# Predictions of a model fitted to DFT for known or invented materials

When the (110) surface of Mg3YGe2 (Pmc21) is calculated with ML-PBEsol, the surface energy per unit area is 0.9 J/m^2.

We ran ML-r2SCAN with HSE06 band edges on antimony replacing germanium in Ti₃GeO₈ (C222) (growth conditions giving the lowest defect formation energy) (remark: further charges may be stable) and found that its defect formation energy at mid-gap is -1.1 eV.

We ran ML-r2SCAN on Sr7Au3 (P63mc) and found that its ρ(300 K) is 98 μΩ cm.

We ran ML-r2SCAN on the crystalline Mo₃Ti/a-Al₂O₃ interface (remark: a learned potential made the glass; this method failed a lab check) and found that its metal gate effective work function is 4.1 eV.

We ran ML-r2SCAN on Zr₄Re₉C₃N₆ (Cm) and found that its ρ(300 K) is 76 μΩ cm.

We ran ML-r2SCAN on a solid solution of lithium in cobalt at a temperature of 600 K and found that its free energy of grain boundary segregation is -0.2 eV.

When the AlV/a-SiO₂ interface is calculated with ML-r2SCAN (remark: a learned potential made the glass; this method failed a lab check), the metal gate effective work function is 4.0 eV.

When Ba2MoO5 (P212121) is calculated with ML-r2SCAN+U, the elastic shear modulus is 36 GPa.

We ran an ML model of the study of a defect (r2SCAN, against HSE06's band edges) on the hydrogen interstitial in Ag₂Ga₂Se₃S (C2) (remark: further charges may be stable) and found that its defect formation energy (DFE) with E_F at the center of the band gap, under defect-favoring growth conditions is 1.4 eV.

When cubic GaP(110) with a tetragonal ZrSiSe(001) overlayer is calculated with ML-r2SCAN+rVV10 (remark: this method failed a lab check), the interfacial work of separation is 0.2 J/m^2.

We ran ML-r2SCAN+rVV10 on the (012) face of TmWO₄Cl (P1̄) and found that its surface energy per unit area is 0.6 J/m^2.

When the β-AlInO₃/β-Al₀.₅In₀.₂₅Ga₁.₂₅O₃ heterojunction, strained to β-Ga₂O₃ (001) is calculated with an ML model of a dielectric-dependent hybrid+SOC (remark: this method failed a lab check), the valence band lineup (β-AlInO₃ measured from β-Al₀.₅In₀.₂₅Ga₁.₂₅O₃) is 0.1 eV.

When SiC(110) [F4̄3m] with an orthorhombic NbB(111) overlayer is calculated with ML-r2SCAN+rVV10 (remark: this method failed a lab check), the interfacial work of separation is 3.8 J/m^2.

When the (001) face of AlBe (C2/m) is calculated with an ML model of the study of adsorption in HSE06 (starting from r2SCAN's structures), the H adsorption energy (HSE06) is -0.2 eV.

We ran an ML model of a dielectric-dependent hybrid+SOC on the Sr₀.₅Pb₀.₅HfO₃/BiAlO₃ heterojunction, strained to SrTiO₃ (001) (remark: this method failed a lab check) and found that its conduction band lineup (BiAlO₃ measured from Sr₀.₅Pb₀.₅HfO₃) is -1.5 eV.

We ran ML-r2SCAN on La3Y3Sc2N2 (Cmmm) and found that its plasma frequency is 2.4 eV.

We ran ML-r2SCAN on the (100) surface of AgBSiS4 (I-4) and found that its surface energy per unit area is 0.4 J/m^2.

When a neutral oxygen vacancy in Tl₂Mo₄O₁₃ (P6₃) (oxygen chemical potential at its upper limit) is calculated with ML-r2SCAN+U, the defect formation enthalpy ΔH_f is 2.8 eV.

When amorphous Cr80B11W9 oxide is calculated with ML-r2SCAN+rVV10 (remark: a learned potential made the glass), the modulus of elasticity is 42 GPa.

We ran ML-RPBE on the (310) face of Lu₁₂Mg₄Si₉Ge₃ (C2/m) and found that its H adsorption energy (RPBE) is -0.7 eV.

When Hf₂ZrN (P6₃/mmc) is calculated with ML-r2SCAN, the ΔH_f is -1.0 eV atom⁻¹.

When Cu2ZnGeS4 (I-4) is calculated with ML-r2SCAN, the electronic part of the relative permittivity at the r²SCAN level is 8.

We ran an ML model of the study of a defect (r2SCAN, against HSE06's band edges) on tellurium replacing arsenic in ordered Ga₀.₈₇₅Al₀.₁₂₅As (F4̄3m) (remark: further charges may be stable) and found that its defect formation energy (DFE) with E_F at the center of the band gap, under defect-favoring growth conditions is 0.4 eV.

When the (101̄0) face of Tb₃WO₆(AlO₃) (P6₃) (from the bulk band edges) is calculated with ML-HSE06 (remark: 4f levels left out), the valence band maximum below the vacuum level is 8.1 eV.

When Zn₃YRhS₆ (C2/c) is calculated with ML-r2SCAN, the bulk modulus is 76 GPa.

When Y2TiAl (Fm-3m) is calculated with ML-r2SCAN, the ΔH_f is -0.2 eV atom⁻¹.

When a neutral La vacancy in La5AgZn2 (I4/mcm) (La-rich) is calculated with ML-r2SCAN, the defect formation enthalpy ΔH_f is 1.4 eV.

When the fluorine interstitial in SrTiO₃ (Pm3̄m) is calculated with an ML model of the study of a defect (r2SCAN, against HSE06's band edges) (remark: further charges may be stable), the defect formation energy (DFE) with E_F at the center of the band gap, under defect-favoring growth conditions is 2.7 eV.

When the La₃Mg/a-ZrO₂ interface is calculated with ML-r2SCAN (remark: a learned potential made the glass), the rigid work of separation is 3.6 J/m^2.

We ran ML-r2SCAN on V₉Fe₂Si₂ (I4̄3m) and found that its bulk modulus is 182 GPa.

When CoPt₅ (Amm2) is calculated with ML-PBEsol, the ΔH_f is 0.0 eV atom⁻¹.

We ran ML-r2SCAN+rVV10 on the (110) face of Zr₃CO (P4/mbm) and found that its surface energy per unit area is 2.1 J/m^2.